Learned estimates of DFT results for known or invented materials (not first-principles results):

formula, space group, method, distance to the next valence band [eV]
Fr2Ga2O3F2, C2/m, ML-r²SCAN, 0.046